These calculated values have been blurred a little, so none is exact.

In the approximate hybrid DFT (HSE06) description of the (Hᵢ–B_Si) defect complex in 3C-CSi, the binding energy (positive if they attract) (between neutral defects) is about 4.6 eV.
Approximate hybrid DFT (HSE06) predicts the binding energy (positive if they attract) (between neutral defects) for the (Ga_In–Ga_In) defect complex in bixbyite In₂O₃ (Ia3̄) to be 0.24 eV.
We consider the (Lu_Hf–C_O) defect complex in monoclinic HfO₂, for which the approximate hybrid DFT (HSE06) binding energy (positive if they attract) (between neutral defects) is about 3.4 eV.
We consider the (S_N–O_N) defect complex in cubic BN, for which the approximate hybrid DFT (HSE06) binding energy (positive if they attract) (between neutral defects) is about 1.71 eV.
